Output of a DFT surrogate for materials that may not exist

At the ML-r2SCAN level, the (110) surface of AsNTi$_{3}$ (space group Cmcm) shows a surface energy γ of 2.05 J/m2. At the ML-r2SCAN level, SrMgIr2F12 (space group P21/c) shows a predicted band-gap energy of 0.51 eV. According to an ML model of the study of a defect (r²SCAN, against HSE06's band edges), Te at the Sb position (Te$_\text{Sb}$) in La$_{3}$O$_{7}$Sb (space group Cmcm) (remark: further charges may be stable) has a mid-gap defect formation energy in the most favourable chemical-potential limit of -0.03 eV. At the ML-r²SCAN with HSE06 band edges level, C at the As position (C$_\text{As}$) in As$_{4}$Be$_{2}$SiSn (space group I-4) (remark: further charges may be stable) shows a transition level ε(0/-) measured from the VBM of 0.03 eV. According to ML-HSE06 + spin-orbit coupling, the In$_{0.5}$Ga$_{0.5}$P/In$_{0.5625}$Al$_{0.25}$Ga$_{0.1875}$As$_{0.0625}$P$_{0.9375}$ heterojunction grown on In$_{0.125}$Al$_{0.875}$P(110) (remark: this method failed a lab check) has a VBM of In$_{0.5}$Ga$_{0.5}$P relative to In$_{0.5625}$Al$_{0.25}$Ga$_{0.1875}$As$_{0.0625}$P$_{0.9375}$ of 0.04 eV. At the ML-HSE06 + spin-orbit coupling level, the germanium/Al$_{0.25}$Ga$_{0.75}$As$_{0.375}$P$_{0.625}$ heterojunction grown on GaAs(001) (remark: this method failed a lab check) shows a CBM of Al$_{0.25}$Ga$_{0.75}$As$_{0.375}$P$_{0.625}$ relative to Ge of 0.09 eV. At the ML-r²SCAN+U level, LiNiP3O9 (space group R3) shows an average electron effective mass of 33 m0. At the ML-r²SCAN+rVV10 level, thallium(0001) deposited on hafnium silicate (100) (remark: this method failed a lab check) shows a work of interfacial separation per unit area of 0.47 J/m2.